* orthorhombic Zr3Rh3Al in Cmcm, no. 63: ML-DFT (r2SCAN) formation energy from the elements -0.82 eV per atom
* tetragonal CaSrAsF in P4/nmm, no. 129: ML-DFT (r2SCAN) formation energy from the elements -2.44 eV per atom